Surrogate-model predictions

[ML-estimated r2SCAN+rVV10] Fm-3m BaF2(111) on F-43m InAs(110): ideal work of separation = 0.29 J/m2
[ML-estimated r2SCAN+rVV10] Co2FeSi(111) [Fm-3m]/TiS2(0001) [P-3m1] (remark: this method failed a lab check: work of separation): ideal work of separation = 2.84 J/m2
[ML-estimated r2SCAN+rVV10] Fm-3m Cu(110) on P6/mmm AlB2(0001): ideal work of separation = 3.33 J/m2
[ML-estimated r2SCAN+rVV10] ScRh3(100) [Pm-3m]/Hf3Al3C5(0001) [P6_3/mmc]: ideal work of separation = 4.74 J/m2
[ML-estimated r2SCAN+rVV10] Co2MnSn(111) [Fm-3m]/Bi2Ru2O7(111) [Fd-3m]: ideal work of separation = 3.11 J/m2
[ML-estimated r2SCAN+rVV10] Na2HgO2(001) [I4/mmm]/Ca3PN(100) [Pm-3m]: ideal work of separation = 0.62 J/m2
[ML-estimated r2SCAN+rVV10] NaHoS2(10-14) [R-3m]/CaCd2Sb2(0001) [P-3m1]: ideal work of separation = 0.62 J/m2
[ML-estimated r2SCAN+rVV10] Ni2Si(100) [Pnma]/AlGaN2(010) [Pmc2_1] [wurtzite (10-10)] (remark: this method failed a lab check: work of separation): ideal work of separation = 2.66 J/m2
[ML-estimated r2SCAN+rVV10] TaC(100) [Fm-3m]/LaTe(100) [Fm-3m]: ideal work of separation = 1.41 J/m2
[ML-estimated r2SCAN+rVV10] HfRu(110) [Pm-3m]/Ga2AsP(112) [P-4m2] [zincblende (110)] (remark: this method failed a lab check: work of separation): ideal work of separation = 2.72 J/m2
[ML-estimated r2SCAN+rVV10] BiGaO3(001) [Pcca]/ZnV2O6(201) [C2/m]: ideal work of separation = 0.88 J/m2
[ML-estimated r2SCAN+rVV10] Cu3Sn(100) [Pmmn]/Tm(0001) [P6_3/mmc]: ideal work of separation = 2.98 J/m2
[ML-estimated r2SCAN+rVV10] Rh(100) [Fm-3m]/MnO2(110) [P4_2/mnm] (remark: this method failed a lab check: work of separation): ideal work of separation = 2.23 J/m2
[ML-estimated r2SCAN+rVV10] TiGa3(001) [I4/mmm]/Ta5N6(0001) [P6_3/mcm]: ideal work of separation = 2.53 J/m2
[ML-estimated r2SCAN+rVV10] Zr3AlN(021) [Cmcm]/CoGa(110) [Pm-3m]: ideal work of separation = 3.62 J/m2
[ML-estimated r2SCAN+rVV10] NiSi2(110) [Fm-3m]/PbTe(100) [Fm-3m] (remark: this method failed a lab check: work of separation): ideal work of separation = 0.73 J/m2
[ML-estimated r2SCAN+rVV10] TiIr3(110) [Pm-3m]/Ca2AsI(10-14) [R-3m] (remark: this method failed a lab check: work of separation): ideal work of separation = 1.84 J/m2
[ML-estimated r2SCAN+rVV10] Cmc21 K2S3(110) on Cmc21 Rb2S3(110): ideal work of separation = 0.55 J/m2
[ML-estimated r2SCAN+rVV10] NbB(001) [Cmcm]/Tl2PtCl6(111) [Fm-3m] (remark: this method failed a lab check: work of separation): ideal work of separation = 1.4 J/m2
[ML-estimated r2SCAN+rVV10] Ti(10-11) [P6_3/mmc]/PrPt2(100) [Fd-3m]: ideal work of separation = 4.18 J/m2
[ML-estimated r2SCAN+rVV10] Ni3Se2(10-11) [R32]/Hf3Te2(001) [I4/mmm]: ideal work of separation = 0.41 J/m2
[ML-estimated r2SCAN+rVV10] TaSi2(10-10) [P6_422]/Fe4N(110) [Pm-3m]: ideal work of separation = 4.65 J/m2
[ML-estimated r2SCAN+rVV10] LaCu2(10-10) [P6/mmm]/Na(111) [Im-3m]: ideal work of separation = 1.35 J/m2
[ML-estimated r2SCAN+rVV10] Sc(0001) on ZrO2-ended BaZrO3(001) (cubic perovskite structure) (remark: this method failed a lab check: a work of adhesion's change between two substrates): ideal work of separation = 1.83 J/m2